* ScIn3 on SiGe(001): ML-r2SCAN interfacial energy 0.58 J/m2
* ScH2/Si(111) Schottky junction: ML-r2SCAN interfacial energy 0.61 J/m2
* Ta2C/AlAs(001) Schottky junction: ML-r2SCAN interfacial energy 1.48 J/m2
* TaIr/ZnO(0001) Schottky junction: ML-r2SCAN interfacial energy -0.20 J/m2
* Ti3AlC2/H-terminated diamond(110) Schottky junction: ML-r2SCAN interfacial energy 0.03 J/m2
* PdTe/AlGaN2(000-1) Schottky junction: ML-r2SCAN interfacial energy 1.88 J/m2
* ZrBi/InGaAs2(001) Schottky junction: ML-r2SCAN interfacial energy -0.04 J/m2
* Cu on Ge(110): ML-r2SCAN interfacial energy 1.00 J/m2
* Ni5Ga3/InGaP2(110) Schottky junction: ML-r2SCAN interfacial energy 0.81 J/m2
* LuSi/InGaAs2(110) Schottky junction: ML-r2SCAN interfacial energy -0.16 J/m2
* WRh3/InGaP2(110) Schottky junction: ML-r2SCAN interfacial energy 0.29 J/m2
* IrSn2/6H-SiC(0001) Schottky junction: ML-r2SCAN interfacial energy 1.54 J/m2
* V3Si on c-BN(001): ML-r2SCAN interfacial energy 3.42 J/m2
* MoIr/InAlP2(001) Schottky junction: ML-r2SCAN interfacial energy 0.87 J/m2
* MnSi on GaP(110): ML-r2SCAN interfacial energy 2.11 J/m2
* Zn/diamond(111) Schottky junction: ML-r2SCAN interfacial energy 3.29 J/m2
* NiSi2/GaN(0001) Schottky junction: ML-r2SCAN interfacial energy 1.21 J/m2
* V2C/In2AsP(001) Schottky junction: ML-r2SCAN interfacial energy 1.01 J/m2
* Hf4CuSi4 on SiGe(110): ML-r2SCAN interfacial energy 1.05 J/m2
* LaPt2 on InAlAs2(110): ML-r2SCAN interfacial energy 0.23 J/m2
* ScCu/BP(110) Schottky junction: ML-r2SCAN interfacial energy -0.32 J/m2
* Ni2In3 on Ge(110): ML-r2SCAN interfacial energy 0.80 J/m2
* V3B2/In2AsP(001) Schottky junction: ML-r2SCAN interfacial energy 1.03 J/m2
* NiBi2/AlP(001) Schottky junction: ML-r2SCAN interfacial energy 0.73 J/m2